* Rb2V2Ni2Pd3O11 in P-1: ML-HSE06, on the structure from r²SCAN+U ion-clamped dielectric constant 3.94
* hexagonal MoW3Se4S4 in P-6m2: ML-r²SCAN and r²SCAN+rVV10 ion-clamped dielectric constant 11.7